Compound & Space group & Case & Method & Formation energy [eV] \\
\hline
LiTaSiO$_5$ & Pnma & neutral $\mathrm{V_{Li}}$ center, Li-rich conditions & ML-r²SCAN & 5.8 \\
AuP$_4$ & C2/c & neutral $\mathrm{V_{Au}}$ center, Au-rich conditions & ML-r²SCAN & 0.8 \\